Estimates, from a fitted model

# ML-estimated mean atomic volume [Å³]
YB5ClO11 | 12.7
B0.25C0.75N (#216) | 9.9
BaNiAs2O7 | 13.7
RbOsNO3 | 18.0
Sr2CeIrS6 | 23
KH8WN2O8 | 10.5
Ga2Cu3S2 | 16.5
KCuO5 | 14.9
Be2Te7Br6 | 32